ML estimates for real and hypothetical materials

Calculations on YN (P21/c) with ML-r²SCAN+rVV10 yield a total magnetic moment per atom of 0.000 μB/atom.